Estimates for ideal, clean interfaces

estimated r2SCAN+rVV10 gives the YScO3 (100) [Pnma]/Ga2Te5 (101) [I4/m] interface a work of separation of 0.94 J m⁻².
estimated r2SCAN+rVV10 gives the CaO2 (001) [I4/mmm]/CdS (110) [F-43m] interface a work of separation of 0.44 J m⁻².
estimated r2SCAN+rVV10 predicts that Zn (0001) on Ca-terminated CaSnO3 (010) (remark: this method failed a lab check: a work of adhesion's change between two substrates) has a work of separation of 0.85 J m⁻².
estimated r2SCAN+rVV10 gives Pm-3m ScPd3(111) on P63/mmc Ti(0001) a work of separation of 4.48 J m⁻².
estimated r2SCAN+rVV10 gives I4/mcm TiSb2(101) on P212121 Ag2SiO3(001) (remark: this method failed a lab check: work of separation) a work of separation of 2.01 J m⁻².
estimated r2SCAN+rVV10 gives Fm-3m Li2S(110) on P63mc BeO(10-10) a work of separation of 0.51 J m⁻².
estimated r2SCAN+rVV10 gives I4/mcm Ta2B(101) on R-3m KLaTe2(0001) (remark: this method failed a lab check: work of separation) a work of separation of 0.56 J m⁻².
estimated r2SCAN+rVV10 gives the Hf2Te (001) [C2/m]/BiOF (001) [P4/nmm] interface (remark: this method failed a lab check: work of separation) a work of separation of 0.88 J m⁻².
estimated r2SCAN+rVV10 gives the Na3OCl (110) [Pm-3m]/KI (110) [Fm-3m] interface a work of separation of 0.36 J m⁻².
estimated r2SCAN+rVV10 predicts that the TaSb2 (20-1) [C2/m]/ZrN (100) [Fm-3m] interface has a work of separation of 1.59 J m⁻².
estimated r2SCAN+rVV10 gives the RbSmSe2 (10-11) [R-3m]/AgBr (100) [Fm-3m] interface a work of separation of 0.49 J m⁻².
estimated r2SCAN+rVV10 gives Cmce Ga(111) on R-3m KBiS2(10-14) (remark: this method failed a lab check: work of separation) a work of separation of 0.81 J m⁻².
estimated r2SCAN+rVV10 gives the Ta2Ni (110) [I4/mcm]/BaZnF4 (010) [Cmc21] interface (remark: this method failed a lab check: work of separation) a work of separation of 1.18 J m⁻².
estimated r2SCAN+rVV10 predicts that Pm-3n Nb3Au(110) on Ia-3 Lu2O3(110) (remark: this method failed a lab check: work of separation) has a work of separation of 2.33 J m⁻².
estimated r2SCAN+rVV10 predicts that the MoTe2 (0001) [P63/mmc]/RbLuSe2 (11-20) [R-3m] interface has a work of separation of 0.31 J m⁻².
estimated r2SCAN+rVV10 gives Fm-3m CaF2(111) on C2/c Nb2O5(100) a work of separation of 0.59 J m⁻².